Estimates for ideal, clean interfaces

Compound & Theory & Ideal work of separation [J m-2] \\
\hline
P-3m1 Zr5Te6(10-10) on P63/mmc Be(0001) & surrogate r2SCAN+rVV10 & 1.3 \\
F-43m CdS(110) on Pnma LaScO3(100) & surrogate r2SCAN+rVV10 & 1.1 \\
PrHg(110) [Pm$\bar{3}$m]/Mo$_{2}$GaC(10$\bar{1}$0) [P6$_{3}$/mmc] & surrogate r2SCAN+rVV10 & 1.9 \\
In(001) [I4/mmm]/ScSe(100) [Fm$\bar{3}$m] & surrogate r2SCAN+rVV10 & 0.9 \\